Neural-network predictions for possibly hypothetical materials (not calculations):

ML-DFT (r2SCAN) gives NbGaO₄ in I-4 (remark: without LO-TO splitting) a highest zone-center phonon of 951 cm-1.
ML-r2SCAN with HSE06 band edges predicts that the interface between ZrRuSi and AlGaSb₂(001) (remark: this method failed a lab check) has an electron barrier of 0.52 eV.
ML-DFT (r2SCAN) predicts that a neutral missing titanium atom (V_Ti) in Ni₃Ti₃O₁₂Al₂ in P-62m (Ti-rich) has a formation energy of 12.86 eV.
ML-DFT (r2SCAN) predicts that VRuSb4 in C2/m has a shear modulus of 65 GPa.
ML-DFT (r2SCAN) gives a (110) slab of AgSrSF in P4/nmm (from the bulk band edges) an ionization potential of 4.55 eV.
ML-hybrid DFT (HSE06) gives a (11-20) slab of CoYO₃ in R-3c (from the bulk band edges) an ionization potential of 7.37 eV.
ML-r2SCAN+U+rVV10 and HSE06 gives ordered CoSn₀.₅Ge₀.₅H₂O₃ in P2/c an electronic permittivity of 3.37.
ML-hybrid DFT (HSE06) gives a lanthanum-on-vanadium substitution (La_V) in VNaO₃ in P4mm (remark: further charges may be stable) a transition level above valence band (0/-1) of 1.29 eV.
ML-RPBE gives a (130) slab of InLaSi in Cmcm an adsorption energy of H by RPBE of -0.21 eV.
ML-DFT (r2SCAN) predicts that Mg₄Cs₂SiF₁₄ in C2/m has an electron effective mass of 0.54 m_e.
ML-r2SCAN+rVV10 predicts that ScSi(010) on hexagonal Co(10-11) (remark: this method failed a lab check) has a work of separation of 3.16 J/m².
an ML model of a learned potential predicts that amorphous Ga oxynitride with 27% N has a density of 4.41 g/cm³.
ML-r2SCANh gives NbLaNaRbO₅ in P4/nmm a predicted band gap of 4.78 eV.
ML-r2SCAN+rVV10 predicts that TiSi₂(111) [Fddd] on HfB₂(10-11) (remark: this method failed a lab check) has a work of separation of 2.84 J/m².
ML-r2SCAN+rVV10 with HSE06 band edges predicts that HfSiO₄(100) with a TiN(001) overlayer has an electron barrier of 1.71 eV.
ML-r2SCAN+U gives a pair of K_Mn and Mn_K antisite defects in MnK₂O₄ in Pnma (charge: 0) an energy to exchange two nearby atoms of 4.90 eV.
ML-DFT (r2SCAN) gives a (10-2) slab of IrTa₁₄Ba₃O₂₁ in P2₁/c a surface energy of 1.27 J/m2.
an ML model of an optimally tuned hybrid with spin-orbit coupling gives Al₁₅BN₁₆ in P3m1 a predicted band gap of 6.02 eV.
ML-hybrid DFT (HSE06) predicts that tantalum-germanium-selenium glass (8 at.% Ta, 19 at.% Ge and 73 at.% Se) (remark: a learned potential made the glass) has a predicted gap without tail states of 2.25 eV.
ML-r2SCAN+rVV10 gives a (310) slab of ordered ZnI₀.₅Cl₁.₅ in I-4 a surface energy of 0.31 J/m2.
ML-HSE06 + SOC predicts that the Hg₀.₅Cd₀.₅S/In₀.₈₇₅Ga₀.₁₂₅P interface, coherently strained to (001)-oriented InP (remark: this method failed a lab check) has a hole barrier from the first layer into the second of -0.47 eV.
ML-r2SCAN+rVV10 with HSE06 band edges gives the Co(0001)–monolayer ZrSe₂ interface (remark: this method failed a lab check) an electron barrier of 0.27 eV.
ML-r2SCAN+rVV10 with HSE06 band edges gives the LiZnP(110)/cubic GeTe(100) heterojunction a valence offset (film less substrate) of -0.61 eV.
ML-r2SCAN+rVV10 with HSE06 band edges predicts that P6/mmm SrPd5(10-10) on R-3 ZnTiO3(0001) (remark: this method failed a lab check) has an electron barrier of 1.20 eV.